Machine-learning estimates, not calculations

surrogate r2SCAN+rVV10 gives AsS$_2$(100) [P2$_1$]/Rb$_2$S$_3$(110) [Cmc2$_1$] a work of separation of 0.36 J/m².
surrogate r2SCAN+rVV10 predicts that Be(10$\bar{1}$0) [P6$_3$/mmc]/FeSi(100) [P2$_1$3] (remark: this method failed a lab check: work of separation) has a work of separation of 3.58 J/m².
surrogate r2SCAN+rVV10 gives Ca(100) [Fm$\bar{3}$m]/La$_2$O$_2$Te(102) [I4/mmm] (remark: this method failed a lab check: work of separation) a work of separation of 0.87 J/m².
surrogate r2SCAN+rVV10 gives Nb$_3$Te(100) [Pm$\bar{3}$n]/NbP(001) [I4$_1$md] a work of separation of 4.15 J/m².